Approximate values from a learned model for known or invented materials

We ran ML-r2SCAN+rVV10 with HSE06 band edges on FeF2(001) (P4_2/mnm) covered by BaO(100) (Fm-3m) and found that its valence band step from FeF2 to BaO is -0.61 eV.